Rough figures, taken from calculations and perturbed at random.

We report the approximate DFT-HSE06 pair binding energy (positive = bound) for neutral defects for Te on Si's site next to interstitial N in diamond cubic Si (Fd-3m) as 1.64 eV.
The charge-state transition level (2-/3-) referenced to the VBM for Hf on Al's site next to a vacancy of O in alpha-Al2O3 (R-3c), according to approximate PBE0, is about 8.3 eV.
Property: dopant energy at the interface relative to that in bulk GaP; system: the GaP/Si(001) interface containing O interstitials (1.69×10¹⁴ atoms/cm²); approximate DFT-HSE06 value: about -1.5 eV.
We consider W(Hf) in baddeleyite-type HfO2, for which the approximate DFT-HSE06 charge-state transition level (1+/0) referenced to the VBM is 3.79 eV.
Question: For the (H(i) + Sc(Hf)) complex in ferroelectric orthorhombic HfO2, what is the metastable charge-state transition level (0/1-) under the CBM in approximate DFT-HSE06? Answer: 0.41 eV.
At the approximate DFT-HSE06 level, the highest transition state energy for dopant hopping for F migration by the vacancy mechanism in Sc2O3 (Ia-3, bixbyite, on O's site, paired with a vacancy of O, charge +1) (remark: At the highest saddle the closed shell isn't the lowest electronic state) is 2.28 eV.
For F on O's site next to Ti on Mg's site in MgO (Fm-3m) (remark: at or just beyond a band edge in HSE06), approximate DFT-r2SCAN gives the acceptor ionization energy (0/1-) as about 5.85 eV.
The short answer is that the approximate DFT-r2SCAN dopant energy at the interface relative to that in bulk In0.25Ga0.75N for B incorporated on Ga or In sites at the In0.25Ga0.75N/GaN(0001) heterojunction interface (0.71×10¹⁴ atoms/cm²) is about 0.0 eV.
In the case of the Sb-on-Si defect in atomic layer 3 (site 1, next to 4 Si atoms) of the Si/amorphous Ni0.50Si0.50 junction, sample 3, the ΔSBH for electrons from approximate HSE06 (VASP, unrelaxed) is about -1.16 eV.
For Mg on C's site next to S on C's site in C (Fd-3m), approximate DFT-r2SCAN gives the charge-state transition level (0/2-) referenced to the VBM as about 4.9 eV.
Based on approximate HSE06 with spin–orbit coupling, the segregation energy relative to the bulk for the Sn-on-Si defect in atomic layer 4 (site 1, next to 4 Si atoms) of the Si/amorphous Pt0.50Si0.50 junction, sample 3 is estimated at about -0.1 eV.
The approximate DFT-HSE06 value of the change in the band offsets of AlAs relative to GaAs for oxygen occupying the arsenic site at the boundary between the AlAs layer and the underlying GaAs(001) (1.56×10¹⁴ atoms/cm²) (remark: a nearly equal site gives another shift) is about 0.04 eV.
The approximate DFT-HSE06 data give the metastable donor ionization energy (1+/0) for the (V(Hf) + F(O)) complex in zircon-type HfSiO4 (remark: the host may rearrange around F_O–v_Hf(+1)) as about 6.11 eV.
System: the (P(Ge) + P(Ge)) complex in Ge-I; functional: approximate DFT-r2SCAN; lowest energy found at a separation of 4.71 Å relative to the nearest-neighbor pair (charge state +2): about -0.62 eV.
In approximate DFT-r2SCAN, the lowest energy found at a separation of 4.54 Å relative to the nearest-neighbor pair (charge state 0) associated with the (Zn(Ga) + S(N)) complex in hexagonal GaN is 0.34 eV.
